Within ML-r2SCAN+rVV10 with HSE06 band edges, Ba (110) on ZnO (10$\bar{1}$0) (wurtzite type) is found to have an n-type SBH of -0.52 eV.
Ni (001) on BaO (110) (rock salt type) was studied in ML-r2SCAN+rVV10 with HSE06 band edges, where its n-type SBH equals 0.67 eV.
Within ML-r2SCAN+rVV10 with HSE06 band edges, CuAu (101) on Hf-terminated SrHfO$_{3}$ (010) (orthorhombic perovskite type) is found to have an n-type SBH of 2.83 eV.
Al (001) on C (111) (diamond structure) was studied in ML-r2SCAN+rVV10 with HSE06 band edges, where its n-type SBH equals 3.97 eV.
Within ML-r2SCAN+rVV10 with HSE06 band edges, RuAl(110) on SrMoO4(001) (scheelite structure) is found to have an n-type SBH of 0.94 eV.
Within ML-r2SCAN+rVV10 with HSE06 band edges, Y (0001) on YVO$_{4}$ (100) (zircon type) is found to have an n-type SBH of 0.28 eV.
Within ML-r2SCAN+rVV10 with HSE06 band edges, Ta (110) on LiCl (001) (rock salt type) is found to have an n-type SBH of 3.27 eV.
Zn (0001) on KCl (110) (rock salt type) was studied in ML-r2SCAN+rVV10 with HSE06 band edges, where its n-type SBH equals 2.80 eV.